None of the values below was calculated or measured; each is a machine-learned estimate of what the named method would yield. Some random noise has been added.

Modelling a C dopant on a Zr site paired with the Cl interstitial in baddeleyite (ZrO2) with estimated HSE06 hybrid DFT, one finds that the pairing energy (energy cost of separating the pair) for neutral defects is 0.4 eV.
For the (O_Si + Sr_Ge) complex in zinc-blende SiGe (#216, ordered alloy), we find the estimated HSE06 hybrid DFT binding energy (positive if they attract) (between neutral defects) to be about 3.4 eV.
The entry for the first-neighbour pair formed by P substituting for W and the Ge-on-W substitution in tungsten disulfide monolayer records the estimated HSE06 hybrid DFT pair stabilization energy (energy saved by combining two neutral defects into a neutral complex) as 1.37 eV.
Turning to the titanium aluminide (101)/beryllium aluminate (101) boundary decorated with an amount of Cl equivalent to 0.25 ML (remark: not checked against measurements), the estimated r2SCAN meta-GGA relaxed separation work amounts to about 0.10 J/m^2.
The estimated r2SCAN meta-GGA separation energy per unit area (after relaxation, impurity kept on the side that minimizes the energy) for the osmium(0001)/niobium pentoxide (111) stack with an amount of S equivalent to 0.12 ML between the layers (remark: not checked against measurements) is about 0.11 J/m^2.
For the ZnMg2V cluster in α-Ge, the total binding energy (fully separated minus clustered, neutral charge states throughout) expected from estimated HSE06 hybrid DFT is about 3.5 eV.
For an interstitial Zn atom bound to a vacancy whose nearest neighbours include four C in Ge, the interstitial trapping energy (energy before capture minus energy after, neutral charge states throughout) at the estimated HSE06 hybrid DFT level of theory is about 4.37 eV.
Entry for the Co interstitial placed at the a-AlLaO₃-on-germanium(100) interface (remark: an idealized interface; a learned potential made the glass): estimated r2SCAN meta-GGA solute segregation energy (energy with the dopant at its preferred interface site less that with it in the semiconductor) = -0.5 eV.
The value we adopt for the estimated HSE06 hybrid DFT binding energy (neutral defects, > 0 is attractive) of a complex of a platinum-for-germanium substitution and a nickel-for-germanium substitution in zinc-blende Si₀.₅Ge₀.₅ (F4̄3m, compositionally ordered alloy) is about -0.08 eV.
For barium(110)/molybdenum monocarbide (101̄0) with S at an areal density of 10.3 nm^-2 between film and substrate (remark: not checked against measurements), we find the estimated r2SCAN meta-GGA work of separation (relaxed separated slabs minus the joined interface, per unit area, with the impurity on its preferred side) to be about 0.1 J/m^2.
We consider a Ti_Ge-Al_i pair in Ge, for which the estimated HSE06 hybrid DFT binding energy (positive if they attract) (between neutral defects) is about 1.30 eV.
Our estimated r2SCAN meta-GGA estimate of the work of separation for an overlayer of molybdenum(110) on rutile-type silica(100) with 1.5e14 H atoms per square centimetre at the buried interface (remark: not checked against measurements) is 0.4 J/m^2.
The value we adopt for the estimated r2SCAN meta-GGA dopant segregation energy (positive if the dopant prefers the semiconductor interior to every interface site) of an extra Li atom between lattice sites at the interface that silicon(100) forms with YNi (remark: an idealized interface) is about -0.65 eV.
[estimated HSE06 hybrid DFT] The association energy (energy released on pairing, with all species neutral) for Au at a site normally held by W paired with one Fe atom in place of a host W atom at nearest-neighbour distance in tungsten disulfide monolayer is 1.2 eV.
Q: What is the estimated r2SCAN meta-GGA work of separation after relaxation for the yttrium(0001)/yttrium fluoride (010) boundary decorated with 8.1 atoms/nm² of B (remark: not checked against measurements)? A: 0.6 J/m^2.
The estimated r2SCAN+rVV10 data give the work of separation for the chromium(110)/baddeleyite-type hafnium oxide (111) interface after the addition of Mg at a coverage of 1/2 ML (remark: this method failed a lab check: a work of adhesion's change between two substrates) as 1.4 J/m^2.
Our estimated r2SCAN meta-GGA estimate of the energy of segregation (dopant at the optimal interface site minus dopant in the semiconductor) for substitutional As placed at the gold (fcc)-on-germanium(111) interface (remark: an idealized interface) is -1.11 eV.
